Estimated by a model fitted to DFT

| Compound | Space group | System | Method | Result |
|---|---|---|---|---|
| ZnO | P63mc | vacancy-mediated Se_O (V_O partner) in the +2 charge state, wurtzite | ML-predicted r2SCAN | migration enthalpy 1.79 eV |
| SiC | P63mc | P migration by the interstitial mechanism, 4H, charge 0 | estimated HSE06 | hopping barrier for long-range diffusion 1.48 eV |
| Cu2O | Pn-3m | N on interstitial sites [-1], cuprite | ML-estimated r2SCAN | migration barrier 1.02 eV |
| Y2O3 | - | vacancy-assisted Hf on Y sites (with V_Y) carrying total charge -2, bixbyite | ML-estimated r2SCAN | hopping barrier for long-range diffusion 3.15 eV |
| YOF | R-3m | hafnium migration by the interstitial mechanism, rhombohedral, charge +1 | estimated r2SCAN | migration enthalpy 1.78 eV |
| HfSiO4 | I41/amd | migration of interstitial Mn, zircon-type, charge 0 | ML-estimated HSE06 | migration barrier 0.6 eV |
| GaP | F-43m | F migration by the vacancy mechanism, zinc-blende, on P's site, paired with a vacancy of P, charge -1 | ML-predicted HSE06 | hopping barrier for long-range diffusion 2.72 eV |
| In2O3 | Ia-3 | Li on the In site paired with a In vacancy [-5], bixbyite | ML-predicted r2SCAN | migration barrier 1.6 eV |
| ZrSiO4 | I41/amd | interstitial Br atoms [-1], zircon-type | ML-estimated r2SCAN | migration barrier 0.16 eV |
| GaN | P63mc | Li on the Ga site paired with a Ga vacancy in the -5 charge state, wurtzite | estimated HSE06 | diffusion barrier 1.99 eV |
| Ga2O3 | - | Al(i)(+1), β-phase | ML-predicted r2SCAN | migration barrier 1.29 eV |
| BeO | P63mc | interstitial Ti atoms in charge state 0, wurtzite | ML-HSE06 | migration barrier 1.18 eV |
| θ-Al2O3 | - | Mo(i)(+4) | ML-predicted r2SCAN | kinetic barrier to long-range diffusion 1.6 eV |
| GaSb | - | Hf_i, q = +2, zinc-blende | surrogate r2SCAN | migration barrier 1.41 eV |
| Si | - | diffusing Ga interstitials carrying total charge -1, diamond-cubic | ML-predicted r2SCAN | migration barrier 0.79 eV |
| Nb | Im-3m | Sc_Nb with a neighbouring V_Nb, bcc | surrogate r2SCAN | diffusion barrier 1 eV |
| hexagonal La2O3 | - | Cl interstitial [+1] | estimated r2SCAN | migration enthalpy 1.2 eV |
| LiTaO3 | - | diffusing Au interstitials with charge +1, rhombohedral | ML-r2SCAN | long-range migration barrier 1.26 eV |
| SrTiO3 | I4/mcm | bismuth migration by the interstitial mechanism, tetragonal, charge +5 | ML-estimated r2SCAN | migration enthalpy 2.25 eV |
| zinc-blende CdTe | - | interstitially diffusing Pd in the +2 charge state | ML-estimated r2SCAN | kinetic barrier to long-range diffusion 0.67 eV |
| BN | F-43m | Ge(i)(+4), zinc-blende | surrogate r2SCAN | activation energy for migration 3.62 eV |
| Y3Al5O12 | - | Cl(O) diffusing via V(O) with charge +3, garnet | ML-estimated HSE06 | migration energy 1.89 eV |
| fcc Ir | - | substitutional F on the Ir sublattice diffusing with a Ir vacancy | ML-estimated r2SCAN | hopping barrier for long-range diffusion 1.52 eV |
| zinc-blende ZnS | - | Hf_i in the +4 charge state | ML-HSE06 | migration barrier 1.91 eV |